Machine-learning estimates, not calculations

the Sr(111)–Sr-terminated SrVO3(001) interface was studied in estimated r2SCAN+rVV10 (remark: this method has passed no lab check, and failed one on pairs that react), where its reversible work per unit area to separate the interface into two free surfaces equals 0.8 J/m².
CuAu(001) [P4/mmm] on Ir2P(100) [Fm-3m] was studied in estimated r2SCAN+rVV10, where its work per unit area to separate the interface into two free surfaces equals 4.3 J/m².
the Cu(111)–C49-structured TiSi2(001) interface was studied in estimated r2SCAN+rVV10 (remark: this method has passed no lab check, and failed one on pairs that react), where its reversible work per unit area to separate the interface into two free surfaces equals 3 J/m².
Sr3BiN(100) [Pm-3m] on TiO2(112) [I4_1/amd] was studied in estimated r2SCAN+rVV10, where its work per unit area to separate the interface into two free surfaces equals 1.5 J/m².